Surrogate-model predictions for known or invented materials

Compound	Space group	Theory	low-frequency dielectric constant
CuGeLa3Se7	P6_3	ML-DFT-r2SCAN	16.2
Al2Ge2NbO10Rb	P-1	ML-DFT-r2SCAN	9.1